At the ML-HSE06 level, Gd2Po4O11 (space group C2/c) shows an optical anisotropy Δn of 0.156.